Approximate values from a learned model (not calculations):

Be₃Ta/a-ZrO₂
functional: ML-DFT-r2SCAN
remark: a learned potential made the glass; this method failed a lab check
effective work function: 3.81 eV

yttrium ruthenium germanide Y₂Ru₃Ge₅ (Ibam, No. 72)
functional: ML-DFT-r2SCAN
bulk modulus: 147 GPa

Zn3MoO6 (R-3)
functional: ML-HSE06 with spin-orbit coupling
estimated band gap: 3.23 eV

sodium yttrium neptunium oxide Na₂YNpO₆ (P2₁/c, No. 14)
functional: ML-HSE06 with spin-orbit coupling where it matters, over all directions
electron effective mass: 24.5 electron masses